Approximate values from a learned model (not first-principles results).

La4Zn12Sn3Rh [No. 11] by ML-r2SCAN → shear modulus 37 GPa
Y4Hf6Sc2O21 [No. 9] by ML-r²SCAN+U → shear modulus 86 GPa
Sc6Si6B2Ir15S [No. 186] by ML-r2SCAN → shear modulus 108 GPa
Y2Ni2SiC [Immm] by ML-r2SCAN → shear modulus 49 GPa